Estimates for ideal, clean interfaces

estimated r²SCAN+rVV10 predicts that HfTe2 (0001) grown on Ga2Te5 (100) (remark: this method failed a lab check: work of separation) has a separation work of 0.21 J m⁻².

estimated r²SCAN+rVV10 predicts that Im-3m K(111) on Fm-3m Pd(100) has a separation work of 1.54 J m⁻².

estimated r²SCAN+rVV10 gives I4/mmm In(110) on I-42d CuGaSe2(101) (remark: this method failed a lab check: work of separation) a separation work of 0.76 J m⁻².

estimated r²SCAN+rVV10 predicts that HoTl (100) grown on MgSb2O6 (001) (remark: this method failed a lab check: work of separation) has a separation work of 5.32 J m⁻².

estimated r²SCAN+rVV10 predicts that P3221 SiO2(10-10) on P21/m ZrS3(001) has a separation work of 0.45 J m⁻².

estimated r²SCAN+rVV10 predicts that Cmc21 WP2(010) on P-3m1 PtSe2(0001) has a separation work of 0.35 J m⁻².

estimated r²SCAN+rVV10 gives P6/mmm BaAg5(10-10) on I4/mmm Ba2ZrO4(110) (remark: this method failed a lab check: work of separation) a separation work of 0.89 J m⁻².

estimated r²SCAN+rVV10 gives Ir3Ge7 (100) grown on Au (100) a separation work of 2.17 J m⁻².